Machine-learning estimates, not calculations

According to ML-estimated HSE06, the Be_Hf-F_O complex in monoclinic HfO2 (remark: shallow levels aren't counted) has an energy of the +2/+1 transition above the valence band top of 0.44 eV.